These calculated values have been blurred a little, so none is exact.

As for the P-As pair (PGe–AsSi) in zinc blende SiGe (No. 216, chemically ordered alloy) (remark: As_Si–P_Ge can rearrange into a lower defect), the E_CBM - E(+/0) with approximate HSE06 comes out at about 0.4 eV.
The short answer is that the approximate HSE06 E_CBM - E(+/0) for the F-Al pair (F_i–Al_Si) in 4H-SiC (remark: at or just beyond a band edge in HSE06) is about 3.2 eV.
We consider the F-Al pair (FO–AlGe) in α-quartz GeO2 (remark: Al_Ge–F_O(-2) is lower with its parts further apart), for which the approximate HSE06 E_CBM - E(0/2-) is 0.08 eV.
According to approximate HSE06, the E_CBM - E(+/0) for the Te-Sn pair (TeSi–SnSi) in diamond cubic Si (No. 227) equals about -0.50 eV.
The approximate HSE06 result for the E_CBM - E(0/-) of La on Hf's site next to interstitial Li in monoclinic HfO2 (P21/c) (remark: some electrons of La_Hf–Li_i(-1) may be the host's own) is about 0.2 eV.
Note on the Zr-Ti pair (ZrHf–TiHf) in monoclinic HfO2: E_CBM - E(-/2-) with approximate HSE06 is 0.2 eV.
For a system consisting of the vacancy-S pair (VO–SO) in m-HfO2 (remark: S_O–v_O(+8) is lower with its parts further apart; S_O–v_O(+8) has rearranged away from the named sites; S_O–v_O(+8) may not be converged; S_O–v_O(+6) is lower with its parts further apart; S_O–v_O(+6) has rearranged away from the named sites; S_O–v_O(+6) may not be converged; the host may rearrange around S_O–v_O(+6); the host may rearrange around S_O–v_O(+8); a level of S_O–v_O may be missing), the approximate HSE06 E_CBM - E(8+/6+) is about 5.07 eV.
System: Si on Sc's site next to Zr on Sc's site in cubic Sc2O3 (Ia-3); functional: approximate HSE06; E_CBM - E(0/-): 0.1 eV.
We consider the vacancy-O pair (VN–ON) in BN (No. 216) (remark: O_N–v_N can rearrange into a lower defect), for which the approximate HSE06 E_CBM - E(2+/0) is 3.06 eV.
Going by approximate HSE06, the E_CBM - E(2-/3-) for the Ti-N pair (TiHf–NO) in zircon-type HfSiO4 should be -0.32 eV.
Applied to the Zn-Ti pair (ZnAl–TiAl) in sapphire (Al2O3), approximate HSE06 gives the E_CBM - E(-/2-) as about 1.41 eV.
